Surrogate-model predictions

According to ML-predicted HSE06, Cl on C's site next to O on C's site in C (space group Fd-3m) has an Eb (energy cost of separating the pair) for (Cl_C–O_C)′ formed from Cl_C^{×} + O_C′ of 6.42 eV.
According to surrogate HSE06, Mo on the Ge site complexed with Cu on the Ge site in α-quartz germanium dioxide has an Eb (energy cost of separating the pair) for Fermi level at the host's own trapped hole's level of 0.14 eV.
At the estimated HSE06 level, Mg on the Hf site complexed with Fe on the Hf site in monoclinic HZO (space group Pc, no. 7) (ordered alloy structure) shows an Eb (energy cost of separating the pair) for (Fe_Hf–Mg_Hf)^{••} formed from Fe_Hf^{•} + Mg_Hf^{•} of 0.37 eV.
At the ML-HSE06 level, Te on the Se site complexed with Na on the W site in 2H-tungsten diselenide shows an Eb (energy cost of separating the pair) for (Na_W–Te_Se)^{•} formed from Na_W^{•} + Te_Se^{×} of 0.57 eV.
According to ML-HSE06, an interstitial Na atom complexed with an interstitial F atom in zinc-blende gallium arsenide has an Eb (energy cost of separating the pair) for neutral defects of 1.78 eV.
At the estimated HSE06 level, an interstitial Fe atom complexed with Ba on the Al site in sapphire (alumina) (remark: shallow levels aren't counted) shows an ε(+2/+1) − Ev of 2.17 eV.
At the estimated HSE06 level, an interstitial Co atom complexed with S on the C site in 4H-silicon carbide (space group P6_3mc, no. 186) shows an Eb (energy cost of separating the pair) for (S_C–Co_i)^{•••} formed from S_C^{••} + Co_i^{•} of -1.23 eV.
According to ML-predicted HSE06, an interstitial C atom complexed with Sr on the Si site in β-silicon nitride has an Eb (energy cost of separating the pair) for Fermi energy at mid-gap of 1.68 eV.
At the ML-predicted HSE06 level, Mo on the Ga site complexed with F on the N site in wurtzite gallium nitride (space group P6_3mc, no. 186) shows an Eb (energy cost of separating the pair) for neutral defects of 0.95 eV.
According to surrogate HSE06, Ga on the P site complexed with Ga on the P site in zinc-blende indium phosphide has an Eb (energy cost of separating the pair) for neutral defects of 0.85 eV.
At the ML-estimated r2SCAN level, migration of the Re interstitial in rock-salt magnesium oxide (charge state +1) shows a migration barrier of 1.37 eV.
According to ML-estimated HSE06, a native O interstitial complexed with P on the O site in monoclinic gallium oxide (remark: shallow levels aren't counted) has an ε(+5/+3) − Ev of 1.26 eV.